A fitted model's guesses for materials that may not exist (not first-principles results).

AuGaS2 (space group R-3m), Au migration by the vacancy mechanism, charge: 2, path: the easiest | ML-HSE06 on a learned potential's paths | barrier height for migration 0.75 eV
Pa2RbCsAs5Cl5 (space group No. 15) | ML-HSE06 | estimated VBM–CBM gap 1.19 eV